an ML model of a dielectric-dependent hybrid + SOC predicts that the Pb₀.₅Mg₀.₅HfO₃/CaSnPo₃ heterojunction on LaGa₀.₅In₀.₅O₃(001) (remark: this method failed a lab check) has a hole barrier from the first layer into the second of 0.19 eV.